Machine-learning estimates for real and hypothetical materials:

Calculations on the interface of InAs1−xPx (x = 0.625) with InxAl1−xAs (x = 0.875) on AlSb(110) with ML-HSE06+SOC (remark: this method failed a lab check) yield an electron barrier from the first layer into the second of -0.06 eV.